Estimated by a model fitted to DFT

surrogate r2SCAN+rVV10 predicts that Fm-3m Al(111) on P6/mmm HfB2(10-11) has a work of separation of 2.63 J/m².
surrogate r2SCAN+rVV10 predicts that Mo₂B(101) (CuAl2 type) covered by Pb(001) (remark: this method has passed no lab check, and failed one on pairs that react) has a work of separation of 2.19 J/m².
surrogate r2SCAN+rVV10 predicts that R-3m YOF(0001)/R-3m Th₃N₄(0001) has a work of separation of 1.34 J/m².
surrogate r2SCAN+rVV10 predicts that F-43m ScNiBi(110)/Imma Zn₂SnO₄(010) [spinel (110)] has a work of separation of 2.61 J/m².
surrogate r2SCAN+rVV10 gives Pm-3m TlCl(110)/F-43m AlSb(110) a work of separation of 0.38 J/m².
surrogate r2SCAN+rVV10 predicts that Pnma BaCeO₃(001)/F-43m CdSe(110) has a work of separation of 1.03 J/m².
surrogate r2SCAN+rVV10 predicts that Pm-3m NdHg(111) on I-4 InPS4(100) (remark: this method failed a lab check: work of separation) has a work of separation of 2.46 J/m².
surrogate r2SCAN+rVV10 predicts that Pt(001) on NiSi2(111) (fluorite structure) (remark: this method has passed no lab check, and failed one on pairs that react) has a work of separation of 4.39 J/m².
surrogate r2SCAN+rVV10 predicts that Fd-3m ZrW₂(111)/Cmcm YGe₃(010) has a work of separation of 4.47 J/m².
surrogate r2SCAN+rVV10 predicts that Pmmn Cu₃Al(001)/P6/mmm AlB₂(10-11) has a work of separation of 2.6 J/m².
surrogate r2SCAN+rVV10 gives P6₃/mmc Dy(0001)/I4₁/amd LuPO₄(100) (remark: this method failed a lab check: work of separation) a work of separation of 1.32 J/m².
surrogate r2SCAN+rVV10 gives P212121 As2O5(100) on Fm-3m MgO(100) a work of separation of 1.22 J/m².
surrogate r2SCAN+rVV10 gives Pm-3m ScAl3(110) on Pm-3m YZn(110) a work of separation of 2.4 J/m².
surrogate r2SCAN+rVV10 predicts that Cu3Au(111) on Pd2Si(0001) (Fe2P structure) (remark: this method has passed no lab check, and failed one on pairs that react) has a work of separation of 2.71 J/m².
surrogate r2SCAN+rVV10 predicts that Imm2 Cu₂SnTe₃(010)/Fd-3m Ti₂C(110) has a work of separation of 3.17 J/m².
surrogate r2SCAN+rVV10 predicts that C2/m Nb₂Se(100)/P-6m2 MoC(10-10) has a work of separation of 2.81 J/m².
surrogate r2SCAN+rVV10 predicts that P2/c MgWO₄(010)/I4/mmm Sr₂ZnN₂(110) has a work of separation of 0.88 J/m².
surrogate r2SCAN+rVV10 gives P63/m Nb3Se4(10-10) on P4132 Ta3Al2C(110) a work of separation of 2.36 J/m².
surrogate r2SCAN+rVV10 predicts that P4mm BaTiO3(100) on I4/mmm Ba2ZrS4(001) has a work of separation of 0.7 J/m².
surrogate r2SCAN+rVV10 predicts that P4₂/mnm MoO₂(100)/Pm-3m Cu₃Au(110) has a work of separation of 1.29 J/m².
surrogate r2SCAN+rVV10 gives Fm-3m ThN(111)/P4₂/nmc ZrO₂(101) (remark: this method failed a lab check: work of separation) a work of separation of 2.39 J/m².
surrogate r2SCAN+rVV10 predicts that Fm-3m NbN(100)/P6₃/mmc AuSn(10-10) has a work of separation of 1.14 J/m².
surrogate r2SCAN+rVV10 gives F-43m CuBr(111)A on F-43m GaAs(111)B a work of separation of 1.33 J/m².
surrogate r2SCAN+rVV10 predicts that Pm-3m TiRu(111) on Fm-3m Ag(110) has a work of separation of 2.93 J/m².
surrogate r2SCAN+rVV10 predicts that Fm-3m Ni(100) on R-3m B(01-12) (remark: this method failed a lab check: work of separation) has a work of separation of 4.86 J/m².
surrogate r2SCAN+rVV10 gives Im-3m Cr(100) on P3121 GeO2(10-10) (remark: this method failed a lab check: work of separation) a work of separation of 3.05 J/m².
surrogate r2SCAN+rVV10 predicts that Pm-3m Ti₃InN(110)/Pm-3m SrTl(100) has a work of separation of 2.73 J/m².
surrogate r2SCAN+rVV10 gives P-3m1 Ag₂F(10-10)/F-43m InP(110) (remark: this method failed a lab check: work of separation) a work of separation of 1.17 J/m².
surrogate r2SCAN+rVV10 predicts that P6/mmm YCu₅(10-10)/Pmn2₁ Cu₂MgSiSe₄(010) (remark: this method failed a lab check: work of separation) has a work of separation of 1.34 J/m².
surrogate r2SCAN+rVV10 predicts that P4/mmm TiAlN₂(001) [rock salt (100)]/F-43m DyNiSb(100) (remark: this method failed a lab check: work of separation) has a work of separation of 2.23 J/m².
surrogate r2SCAN+rVV10 predicts that P6₃/mmc Mg(0001)/R-3m KSmS₂(0001) (remark: this method failed a lab check: work of separation) has a work of separation of 0.16 J/m².
surrogate r2SCAN+rVV10 gives Pm-3n Cr₃Si(111)/P-3m1 ZrTe₂(0001) a work of separation of 1.61 J/m².